Output of a DFT surrogate for possibly hypothetical materials (not calculations).

At the ML-r2SCAN meta-GGA level, KRb3CdGeH8 (P6_222, no. 180) (remark: without LO-TO splitting) shows a maximum zone-center phonon frequency (no LO-TO splitting) of 1734 cm-1. At the ML-r2SCAN meta-GGA level, RhNb3O9 (Pc, no. 7) shows an electronic dielectric permittivity ε_el (r2SCAN meta-GGA) of 6.97. According to ML-r2SCAN meta-GGA, the (105) surface of AuPtGe2 (Immm, no. 71) has a surface energy per unit area of 0.79 J m-2. According to ML-r2SCAN meta-GGA, Ti3MnAl8Zn3In (P-6m2, no. 187) has a bulk elastic modulus of 102 GPa.